Neural-network predictions

[ML-r2SCAN] SnOsO4 (tin osmium oxide) in P2/c: maximum atomic magnetic moment μ_max = 0.9 μB
[ML-r2SCAN] ZrTi2O6 (zirconium titanium oxide) in C2/c, 300 K: lattice thermal conductivity at a crystallite size of 100 nm = 3.5 W/mK
[ML-r2SCAN] Cu2RuPt3Al4 in P-4m2: DOS at the Fermi level (SOC included) = 0.28 per eV per atom
[ML-r2SCAN+U] congolite (iron chlorine boracite), 300 K: % of heat-carrying phonon scattering from 4ph processes = 4.7
[ML-r2SCAN] La-Sm-Al-Pt compound LaSmAl12Pt8 in R3m: imaginary dielectric function ε2 (interband only) at 0.5 eV = 70
[ML-r2SCAN] InRuAg2 in Cmcm: energetic preference for ferromagnetism over the lowest-lying alternative ordering = -6 meV per magnetic atom
[ML-r2SCAN] BaCuYSe3 (barium copper yttrium selenide) in Cmcm, 300 K: anharmonic phonon line width in % of frequency (heat-capacity-weighted average) = 2.3
[ML-r2SCAN] Dy-Zr-Al compound Dy4ZrAl15 in R-3m: imaginary dielectric function ε2 (interband only) at 1.5 eV = 30
[ML-r2SCAN+rVV10] Gd-Fe compound Gd2Fe in P-3m1: abs((N_↑ − N_↓)/(N_↑ + N_↓)) at EF = 22 %
[ML-r2SCAN] Y-Pt-In compound Y2Pt9In in P4/mmm: R at λ = 550 nm = 59 %
[ML-r2SCAN] ZrOsAl in Amm2: absorption cross section per unit volume of a small sphere in water from 400 to 700 nm = 14 μm²/μm³
[ML-r2SCAN+rVV10 with HSE06 band edges] Ag2ZnSiTe2O2 in C2, missing Si atom (remark: further charges may be stable): (0/-) thermodynamic transition level below the conduction band edge = 0.8 eV
[ML-r2SCAN+rVV10] BaAg2GeSe2S2 in C2: cV(298 K) = 0.29 J/g·K
[ML-r2SCAN] Sr-Cu compound Sr2Cu in Fm-3m: imaginary dielectric function ε2 (interband only) at 5 eV = 2.0
[ML-r2SCAN] MgPb3O4 (magnesium lead oxide) in P-43m, 300 K: coherences' conductivity κC as a percentage of total lattice thermal conductivity = 12
[ML-r2SCAN+rVV10 and r2SCAN] Tm6Sc2Hg2Te9Se5 in P-3m1: hole polaron effective mass = 0.6 m_0
[ML-r2SCAN] Ba2Al13Ge2Au7 in P3m1: imaginary dielectric function ε2 (interband only) at 0.5 eV = 74
[ML-r2SCAN+U] Cd3CaMn2Ti2O12 in Cmm2: density = 5.9 g/cm^3
[ML-r2SCAN+rVV10] B-terminated Mo2B(001) (CuAl2 type) with a W(110) overlayer (remark: this method failed a lab check): work of adhesion (capped at twice the metal surface energy) = 6 J m-2
[ML-r2SCAN] W-Zn compound WZn7 in P4/mmm: wavelength at the reflectance minimum = 576 nm
[ML-r2SCAN] Nb-Rh-Pt compound Nb4Rh5Pt in P4/mmm: imaginary part of the relative permittivity at 633 nm = 34
[ML-r2SCAN] Ir-Rh compound Ir5Rh in Cmmm: degree of spin polarization of the current = -3 %
[ML-r2SCAN] Ca9La3Ge4Ru8 in P4/m: wavelength at the reflectance minimum = 477 nm
[ML-r2SCAN+rVV10] Y3MgAl2Ga3Te9O in P21, 300 K: κ_lat = 0.9 W/mK